Estimates only: a machine-learned model predicted what each named method would give, and no value below is a calculation or measurement. Some random noise has been added.

Checked the estimated HSE06 hybrid DFT binding energy (neutral pair from neutral constituents, positive means attraction) for the B interstitial neighboring the Cr interstitial in anatase titanium dioxide and got -0.1 eV.
With exchange and correlation described by estimated HSE06 hybrid DFT, the binding energy (separated minus paired, all defects neutral) for the Zr-on-Te substitution in the first coordination shell of an extra Cr atom on the monolayer in 1L MoTe$_2$ is about 1.6 eV.
The estimated r2SCAN meta-GGA result for the segregation energy (dopant energy at the best interface site minus that inside the semiconductor) of a single Al interstitial at the interface between MoIr$_3$ and SiGe(100) (remark: an idealized interface) is about -3.81 eV.
Based on estimated HSE06 hybrid DFT, the neutral-interstitial binding energy for the S_i defect attached to a single SeV defect in diamond cubic Si (Fd-3m) is estimated at 4.7 eV.
Within the estimated HSE06 hybrid DFT approximation, the incremental interstitial binding energy for a single Cu interstitial held at a vacant site bordered by one N in substitutional positions in Si-I (remark: all defects neutral) takes the value 3.3 eV.
For the Nb (bcc)/Si(100) heterointerface hosting an extra Sc atom between lattice sites (remark: an idealized interface), the segregation energy (best interface site versus semiconductor bulk, negative values favour pile-up) expected from estimated r2SCAN meta-GGA is about -1.97 eV.
The estimated HSE06 hybrid DFT data give the binding energy of the complex for neutral defects (energy released on pairing) for Pt on Si's site next to interstitial S in diamond cubic Si (Fd-3m) as 1.5 eV.
For the interface segregation energy for a single O interstitial at the boundary between Ge(100) and a film of Li (remark: an idealized interface), the estimated r2SCAN meta-GGA value is -3.4 eV.
Here the best-site segregation energy (interface minus semiconductor interior) for the La/Si(111) interface with a single Mn interstitial (remark: an idealized interface) is given by estimated r2SCAN meta-GGA as -1.86 eV.
According to estimated HSE06 hybrid DFT, the pair binding energy for neutral defects (positive = bound) for the W-Ga pair (W_{Cd}–Ga_{Cd}) in cubic cadmium(II) telluride equals -0.04 eV.
Modelling the Li_i defect at the buried interface of V$_3$Si (A15)-covered Si(110) (remark: an idealized interface) with estimated r2SCAN meta-GGA, one finds that the segregation energy (dopant energy at the best interface site minus that inside the semiconductor) is -0.7 eV.
Estimated relaxed interfacial work of separation for Sr(001) on Zr-terminated ZrB$_2$(0001) (aluminium diboride type) with 2.17 ML of O trapped beneath the film (remark: not checked against measurements) (estimated r2SCAN meta-GGA): 2.3 J/m2.
Density functional theory with estimated r2SCAN meta-GGA puts the interfacial work of separation (both surfaces relaxed, impurity retained by the one that binds it more strongly) for Sc(0001) on VB(111) (CrB type) with a sheet density of 3.4e14 S atoms per cm² where the two meet (remark: not checked against measurements) at 3.0 J/m2.
